Estimated by a model fitted to DFT

When P6222 TaGe2(0001) on I4/mmm Pa(101) is calculated with surrogate r2SCAN+rVV10, the work of separation per unit area is 3.59 J/m^2. When orthorhombic BaCu2S2(100) on cubic CaS(100) is calculated with surrogate r2SCAN+rVV10, the work of separation per unit area is 1.07 J/m^2. We ran surrogate r2SCAN+rVV10 on cubic Si(111) on hexagonal PrBr3(10-10) and found that its work of separation per unit area is 0.5 J/m^2. When tetragonal In(001) on hexagonal Y5Si3(10-10) is calculated with surrogate r2SCAN+rVV10, the work of separation per unit area is 2.15 J/m^2. We ran surrogate r2SCAN+rVV10 on tetragonal Hf3Te2(001) on tetragonal RbAlF4(001) (remark: this method failed a lab check: work of separation) and found that its work of separation per unit area is 0.11 J/m^2. When the SrMoO4(112)/Ir(001) interface is calculated with surrogate r2SCAN+rVV10 (remark: this method failed a lab check: a work of adhesion's change between two substrates), the interface separation energy is 0.97 J/m^2. We ran surrogate r2SCAN+rVV10 on cubic Cs2PbCl6(110) on cubic SrF2(110) and found that its work of separation per unit area is 0.18 J/m^2. When Fm-3m Pb(100) on P63/mmc Nb2GaC(0001) is calculated with surrogate r2SCAN+rVV10, the work of separation per unit area is 2.56 J/m^2.